crystal; symmetry; functional; remark; result
H10N4O8S2Te6Zn; P-1; ML-r2SCAN with spin–orbit coupling; -; conduction-electron spin splitting 0.0 meV
amorphous Hf83Al17 oxide; -; ML-r2SCAN+rVV10; a learned potential made the glass; avg. CN of cations 6.15
C24H16Mn2N14O6; P-1; ML-r2SCAN+rVV10; -; predicted dE_g/d ln V 0.83 eV
TbZn5; Cmmm; ML-r2SCAN; -; ρ 8.10 g/cc
O12TeY6; R-3; ML-GW (G0W0 from r2SCAN); -; predicted smallest same-k valence-to-conduction gap with SOC 5.68 eV
TiRh2Sn2; Pmmn; ML-r2SCAN; -; ε_2^inter(0.5 eV) 28.4
Y5Zn; Cmmm; ML-PBEsol; -; total DOS at the Fermi energy 1.36 per eV per atom
BaLi2F8; Cmc21; ML-r2SCAN; -; predicted dE_g/d ln V 0.76 eV